# Approximate values from a learned model for known or invented materials (not calculations)

Crystal, Space group, System, Method, Formation energy [eV]
trigonal Al₃Cu₂, P3̄m1, "neutral missing Cu atom, Cu-rich regime", ML-r2SCAN, 0.72
hexagonal GaInAc, P6₃mc, "neutral missing In atom, In-rich regime", ML-r2SCAN+rVV10, 1.68
orthorhombic Am₃SbN₂, Pca2₁, "neutral missing N atom, N-rich regime", ML-r2SCAN, 1.86
orthorhombic Hf₂GeN₄, Cmmm, "neutral missing N atom, N-rich regime", ML-r2SCAN, 1.87